Every entry in this file is a machine-learned estimate of what the listed functional would return, not a calculated or measured result. Some random noise has been added.

Using estimated HSE06 hybrid DFT, we find that the binding energy of the complex (neutral pair from neutral constituents, positive = bound) for the B_i–B_Si pair in zircon-type ZrSiO4 is 6.56 eV.
The binding energy of the complex for neutral defects (positive = bound) for the copper vacancy next to a bromine atom occupying an oxygen lattice site in Cu2O (Pn-3m, cubic), according to estimated HSE06 hybrid DFT, is about 3.2 eV.
For Br on O's site next to Cl on O's site in theta-Al2O3 (C2/m), the estimated HSE06 hybrid DFT E_bind for neutral pair from neutral constituents (positive if bound) is -1.48 eV.
The pair binding energy (> 0 is attractive) for neutral pair from neutral constituents for interstitial Ag next to interstitial Hf in diamond cubic Si (Fd-3m), according to estimated HSE06 hybrid DFT, is about 0.81 eV.
For vanadium incorporated on the Zn sublattice next to interstitial Cr in wurtzite zinc oxide (P6_3mc, #186), the E_b (neutral pair from neutral constituents, energy cost of separating the pair) at the estimated HSE06 hybrid DFT level of theory is 1.86 eV.
The estimated r2SCAN meta-GGA work of separation for an overlayer of Ni(111) on AlN(10-10) with F at an areal density of 4.9 nm^-2 at the buried interface (remark: not checked against measurements) is 1.4 J/m².
For Pt(001) on tetragonal zirconia-structured ZrO2(001) with 1.5 O atoms per square nanometre trapped beneath the film (remark: not checked against measurements), the estimated r2SCAN meta-GGA interfacial work of separation (both surfaces relaxed, impurity retained by the one that binds it more strongly) is about 0.8 J/m².
